bilayer of MnBi2Se4; ML-r²SCAN+rVV10 (remark: this method failed a lab check); work of separation 0.296 J/m²